Formula  Space group  Method  Estimated energy band gap [eV]
K5OIBr2  Immm, orthorhombic  ML-QSGW  4.53
GaTi$_2$Nb$_3$O$_{13}$  P2/m, #10  ML-GW (G₀W₀@r²SCAN)  3.95
Am$_2$O$_2$I  C2/m, #12  ML-DFT-HSE06  0.28
Cd2Al3BS8  P1  ML-DFT-HSE06  3.80
Hg$_2$ZnTe$_2$Se  Cmc2$_1$, #36  ML-DD-r²SCANH with spin-orbit coupling  0.56
Ba$_2$Sc$_2$Te$_5$  Cmcm, #63  ML-DFT-HSE06  1.04
Li$_2$HfI$_6$  P4$_2$/mnm, #136  ML-HSEsol  2.70
GeCN$_3$H$_6$Br$_3$  P2$_1$/c, #14  ML-DD-r²SCANH with spin-orbit coupling  5.40
MnBeGeI3Cl3  P-1  an ML model of an optimally tuned hybrid with spin-orbit coupling  4.10
Ca$_3$Sc$_2$Al$_4$Cl$_{24}$  C2/m, #12  ML-DFT-HSE06  5.08
BaZr$_3$P$_2$WO$_{14}$  P-3, #147  ML-DFT-HSE06  1.93
CdCo$_2$BiP$_2$HO$_{10}$  Pnma, #62  ML-DFT-HSE06  4.28